Machine-learning estimates, not calculations

B on Al's site next to Cl on N's site in wurtzite AlN [P63mc] was studied in ML-HSE06, where its binding energy of the complex for B(Al)^0 + Cl(N)^+ -> (B(Al)–Cl(N))^+ (positive if bound) equals 1.41 eV.
Within ML-estimated HSE06, a Mg(Si)-O(Si) pair in 4H-carborundum [P6_3mc] is found to have a binding energy of the complex for Mg(Si)^2- + O(Si)^+ -> (Mg(Si)–O(Si))^- (positive if bound) of 1.79 eV.
Within estimated HSE06, a Va(Zn)-F(i) pair in ZnO (zinc monoxide) is found to have a binding energy of the complex for Va(Zn)^0 + F(i)^0 -> (Va(Zn)–F(i))^0 (positive if bound) of 2.05 eV.
Within ML-estimated HSE06, a Cu(Hf)-Ni(i) pair in m-hafnium(IV) oxide is found to have a binding energy of the complex for Fermi level in the middle of the gap (positive if bound) of 2.15 eV.
A P(Zr)-Sc(Zr) pair in baddeleyite (zirconium(IV) oxide) was studied in ML-predicted HSE06, where its binding energy of the complex for P(Zr)^+ + Sc(Zr)^0 -> (P(Zr)–Sc(Zr))^+ (positive if bound) equals 0.53 eV.
Within estimated HSE06, a Ti(Ga)-Fe(i) pair in β-gallium sesquioxide [C2/m] is found to have a binding energy of the complex for Ti(Ga)^0 + Fe(i)^+ -> (Ti(Ga)–Fe(i))^+ (positive if bound) of 0.09 eV.
Within surrogate HSE06, As on Si's site next to interstitial K in alpha-quartz SiO2 [P3221] is found to have a binding energy of the complex for neutral defects (positive if bound) of 4.86 eV.
Within estimated HSE06, an Al(Sn)-Fe(i) pair in rutile tin(IV) oxide is found to have a binding energy of the complex for neutral defects (positive if bound) of 2.94 eV.
Within ML-HSE06, an Al(Ga)-N(Ga) pair in GaN (gallium mononitride) is found to have a binding energy of the complex for Fermi level at the conduction band minimum (positive if bound) of 0.26 eV.
Within ML-HSE06, a Hf(Ge)-Cr(i) pair in quartz-type germanium(IV) oxide is found to have a binding energy of the complex for Hf(Ge)^0 + Cr(i)^+ -> (Hf(Ge)–Cr(i))^+ (positive if bound) of 0.32 eV.
Within ML-estimated HSE06, a P(O)-H(i) pair in sapphire (aluminum(III) oxide) is found to have a binding energy of the complex for P(O)^0 + H(i)^+ -> (P(O)–H(i))^+ (positive if bound) of 0.9 eV.